| formula | symmetry | case | functional | remark | result |
|---|---|---|---|---|---|
| (1 1 1)-oriented orthorhombic HgLa2O4 surface | Pnma | from the bulk band edges | ML-DFT-HSE06 | - | IP 5.95 eV |
| Ba0.5Pb0.5Ti0.75Ge0.25O3/lead hafnate (substrate: SrZr0.25Ti0.75O3(001)) | - | - | an ML model of a dielectric-dependent hybrid with spin–orbit coupling | this method failed a lab check | valence band offset ΔEv (positive if lower in PbHfO3) -0.09 eV |
| I in hcp Co at 800 K | - | - | ML-DFT-r2SCAN | - | intergranular segregation free energy -1.14 eV |
| (1 0 0)-oriented triclinic InFe2Mo3O12 surface | P-1 | from the bulk band edges | ML-r2SCAN+U | - | IP 5.67 eV |
| trigonal BaSrV4N8 | P-31m | - | ML-DFT-r2SCAN | - | high-frequency dielectric constant 7.68 |
| zinc(0001)/barium fluoride (111) interface | - | - | ML-r2SCAN+rVV10 | this method failed a lab check | ideal work of separation (W_sep) 0.39 J/m^2 |
| monoclinic SrHf2O5 | P2_1/c | - | ML-DFT-HSE06 | - | high-frequency dielectric constant 3.80 |
| amorphous Si27.68Sc6.23Sr0.69O65.4 | - | - | ML-DFT-r2SCAN | a learned potential made the glass | predicted band gap (tail states included) 4.47 eV |
| KTiDyO4 | P21/m | - | ML-DFT-r2SCAN | - | hole effective mass mp* 3.9 m0 |
| monoclinic La4Ru2Cu | Cm | - | ML-DFT-r2SCAN | - | predicted band gap Eg 0.00 eV |
| U3Ag2Au | P4/mmm | - | ML-DFT-r2SCAN | - | unscreened plasma frequency 3.41 eV |
| NiSSe bilayer | - | - | ML-r2SCAN+rVV10 | this method failed a lab check | interfacial work of separation 0.467 J/m^2 |